Surrogate-model predictions

| formula | method | remark | work of separation W_sep [J m⁻²] |
|---|---|---|---|
| Pmn21 Ag3AsS4(010) on Pmn21 Cu2HgSiS4(010) | ML-estimated r2SCAN+rVV10 | - | 0.71 |
| BaF2 (110) [Fm-3m]/AlSb (110) [F-43m] junction | ML-estimated r2SCAN+rVV10 | - | 0.95 |
| Au (110) [Fm-3m]/NaBr (110) [Fm-3m] junction | ML-estimated r2SCAN+rVV10 | this method failed a lab check: work of separation | 0.59 |
| Ni3Si (100) [Pm-3m]/TaSi2 (0001) [P6_422] junction | ML-estimated r2SCAN+rVV10 | - | 5.57 |
| Pnma HfSi(001) on Ama2 Sr2SnS4(010) | ML-estimated r2SCAN+rVV10 | this method failed a lab check: work of separation | 1.05 |
| TiN (001) on a CdF2 (111) substrate | ML-estimated r2SCAN+rVV10 | this method failed a lab check: a work of adhesion's change between two substrates | 1.13 |
| TiAlN2 (001) [P4/mmm] [rock salt (100)]/Ti2Se (100) [Pnnm] junction | ML-estimated r2SCAN+rVV10 | - | 2.21 |
| ScSb (100) [Fm-3m]/Al (111) [Fm-3m] junction | ML-estimated r2SCAN+rVV10 | - | 1.08 |
| YbIn (111) [Pm-3m]/Bi2Se3 (0001) [R-3m] junction | ML-estimated r2SCAN+rVV10 | this method failed a lab check: work of separation | 0.98 |
| TiSe2 (0001) [P-3m1]/Ti (0001) [P6_3/mmc] junction | ML-estimated r2SCAN+rVV10 | - | 2.67 |
| Fd-3m LaRu2(111) on Pm-3m NbRh3(100) | ML-estimated r2SCAN+rVV10 | - | 3.28 |
| NbAu2 (10-10) [P6/mmm]/PbI2 (0001) [P6_3mc] junction | ML-estimated r2SCAN+rVV10 | this method failed a lab check: work of separation | 1 |